1. Sc4Ru3In (P4/mmm): ML-r²SCAN imaginary dielectric function ε<sub>2</sub> (interband only) at 1.5 eV 19.0
2. Mg4Nb2O9 (P-3c1): ML-r²SCAN effective LO phonon energy ħω_LO 84.7 meV